Estimated by a model fitted to DFT

## Ibam Ba2ZnBi2(011) on F-43m BN(110)
estimated r2SCAN+rVV10 results
interfacial work of separation: 0.75 J/m^2

## cubic MgTe₂(100) deposited on β-CdUO₄(010)
estimated r2SCAN+rVV10 results
interfacial work of separation: 0.52 J/m^2

## tetragonal MnPd(001) deposited on 4H-CdBr₂(0001) [4H polytype]
estimated r2SCAN+rVV10 results
remark: this method failed a lab check: work of separation
interfacial work of separation: 0.71 J/m^2

## CrB-type NiB(111) deposited on tetragonal Sr₂TiO₄(001)
estimated r2SCAN+rVV10 results
remark: this method failed a lab check: work of separation
interfacial work of separation: 1.51 J/m^2